Estimates, from a fitted model

Columns: ML-estimated enthalpy of formation from the elements [eV per atom]; ML-estimated volume per atom [Å³]
Al4Cu (space group Im-3m) | -0.12, 15.9
Zr2N (space group P-3m1) | -1.4, 16.1
Sn3H2C2Cl16 | -0.70, 26
CdBiSe2Cl (space group C2/m) | -0.68, 26
MgH6SeO7 | -1.3, 9.5
Cs3Bi2I5Br4 | -1.2, 43
Cs3NbS4 | -1.5, 36
EuPd | -0.76, 25
Re2Dy (space group Fd-3m) | -0.22, 18.5
CdP0.7735Si0.1365 | -0.24, 22
NaRuCl5 | -1.1, 25
Ni3(SO3)3H2O | -1.3, 11.0
Cl4MgRb2 | -2.3, 29
Nd2CrO2 (space group P-3m1) | -2.4, 16.8
KNd4In3Te9Se2 | -1.2, 32
Co2BaGa (space group Fm-3m) | -0.16, 22